Calculated results with some random noise added

compound, space group, system, method, remark, E(4+/3+) - E_VBM [eV]
monoclinic HfO2, P2_1/c, (N_O + Ca_Hf) complex, approximate HSE06, the host may rearrange around Ca_Hf–N_O(+4); Ca_Hf–N_O(+4) may not be converged, 0.79